Estimates for ideal, clean interfaces

We ran surrogate r2SCAN+rVV10 on Im-3m Nb(100) on Pnma Ca3SiO(100) (remark: this method failed a lab check: work of separation) and found that its ideal work of separation is 1.38 J m⁻².

When a HgIn(10-14) (R-3m)/ZrO2(001) (P4_2/nmc) stack is calculated with surrogate r2SCAN+rVV10 (remark: this method failed a lab check: work of separation), the ideal work of separation is 0.48 J m⁻².

We ran surrogate r2SCAN+rVV10 on a MoC(11-20) (P-6m2)/ScAl3(111) (Pm-3m) stack and found that its ideal work of separation is 3.97 J m⁻².

When R-3m Bi(01-15) on R-3c Al2O3(01-12) is calculated with surrogate r2SCAN+rVV10 (remark: this method failed a lab check: work of separation), the ideal work of separation is 0.37 J m⁻².